amorphous S0.4As0.34Ge0.14Sb0.07Se0.05 / ML-r2SCAN+D3 (remark: a learned potential made the glass) / predicted E_gap (excl. tail states): 1.74 eV
amorphous Ga50As17Se33 / ML-r2SCAN+D3 (remark: a learned potential made the glass) / predicted E_gap (excl. tail states): 1.79 eV
amorphous Se0.69Te0.13As0.1Ga0.08 / ML-HSE06 (remark: a learned potential made the glass) / predicted E_gap (excl. tail states): 1.72 eV
amorphous silicon yttrium oxynitride (Si0.87Y0.13O1.178N0.505) / ML-r2SCAN (remark: a learned potential made the glass) / predicted band gap Eg including band-tail states: 3.63 eV